| formula | symmetry | method | remark | highest Γ-point phonon frequency [cm-1] |
|---|---|---|---|---|
| rhombohedral NaCaAlTlF$_9$ | R3, No. 146 | ML-DFT (r2SCAN) | without LO-TO splitting | 607 |